A fitted model's guesses for known or invented materials

We ran ML-r2SCAN+rVV10 on Cmcm InBr(010) on C2/c CaGa4O7(100) (remark: this method failed a lab check) and found that its work of interfacial separation is 1.02 J/m^2.